Rough figures, taken from calculations and perturbed at random

approximate HSE06 hybrid DFT run on diamond cubic Si (space group No. 227), defect pair of a substitutional S dopant and a substitutional Sn dopant (S_Si–Sn_Si) finished: Eb for Fermi level in the middle of the gap (energy released on pairing) = 0.38 eV
approximate HSE06 hybrid DFT run on 2H-AlN, defect pair of a Hf-for-Al substitution and a S-for-N substitution (Hf_Al–S_N) finished: E(0/+) - E_VBM = 4.26 eV